A fitted model's guesses for possibly hypothetical materials (not first-principles results):

Task: estimate the ML-r2SCAN+U result for monoclinic VNO4F (space group C2/c) (at a temperature of 300 K).
Answer: isotopically pure lattice thermal conductivity 3.5 W m⁻¹ K⁻¹

Task: estimate the ML model of the study of adsorption in HSE06+D4 (starting from r2SCAN's structures) result for the (100) surface plane of cubic V6RuPd intermetallic (space group Pm-3).
Answer: Cl adsorption energy (HSE06+D4) -2.77 eV

Q: What does ML-r²SCAN give for triclinic calcium carbide (Ca2C3) (space group P-1)?
A: The CBM effective mass is 0.74 mₑ.

Q: What does ML-HSE06, on the structure from r2SCAN+rVV10 give for triclinic Bi2Fr2Te3Se (space group P1)?
A: The electronic contribution to the relative permittivity at the HSE06 level is 8.5.

Task: estimate the ML-r²SCAN result for cubic CaLaY2Sc4 intermetallic (space group F-43m).
Answer: ωp 1.93 eV

Task: estimate the ML-r2SCAN+rVV10 result for C13H16N4O2 (space group Cc).
Answer: modulus of elasticity in shear 5.5 GPa

Task: estimate the ML-r2SCAN+rVV10 result for the Cu(111)/rhenium diboride-structured ReB2(10−10) interface (remark: this method failed a lab check).
Answer: W_sep 3.90 J/m2

Q: What does ML-r2SCAN+rVV10 give for amorphous Co77Hf23 oxide (remark: a learned potential made the glass)?
A: The E-modulus is 118 GPa.

Q: What does ML-r2SCAN+rVV10 with HSE06 band edges give for the Rh(001)/Ga2O3(0001) (corundum type) interface?
A: The ΦBn is 1.87 eV.

Task: estimate the ML-r²SCAN result for K2AgSb (space group Cmcm).
Answer: orientation-averaged linear expansion coefficient α(300 K) 25.7 ppm/K

Task: estimate the ML-r²SCAN result for diamond(001) contacted by NbCrN.
Answer: interfacial energy γ 3.22 J/m2

Task: estimate the ML-r²SCAN result for tetragonal TaFe2Pd9 intermetallic (space group P4/mmm).
Answer: ωp 2.74 eV